Estimates, from a fitted model

For each compound: ML-estimated energy gap [electronvolts]; ML-estimated thermal expansion coefficient [ppm/K]; ML-estimated volume per atom [Å³]; ML-estimated Debye temperature [kelvin]
Ga0.97Y0.03PO4: 7.0, 11, 12.74, 410
Ho3RbGeS7: 2.7, 13, 22.7, 260
KCs3SiB4O10: 5.9, 21, 15.93, 300
CrSb0.95Bi0.05Se3: 0.66, 12, 23.0, 220
Na2S4SnAg2: 2.3, 21, 23.2, 210
Y2SiNiO6: 4.0, 10, 10.92, 560
Cd3Yb2I12: 2.7, 22, 40.4, 110
V4NaCs3H2O13: 3.0, 24, 16.89, 240
BeCdSn2As4: 0.76, 6.5, 24.6, 280
La5P2S9Br3 (Pbcm, No. 57): 3.0, 14, 25.4, 240
CuSbPbS1.92Se1.08: 1.1, 13, 23.8, 200
H9Pd9ClO3 (P21, No. 4): 1.9, 18, 10.58, 250
SnCuCsSe3: 1.2, 22, 30.2, 160
P1 In4P4Ru: 1.1, 8, 22.1, 290
Cd0.99Hg0.01Te: 1.4, 4.8, 33.2, 160
Rb1.56Ni1.1Ti6.9O16: 2.5, 10, 12.40, 520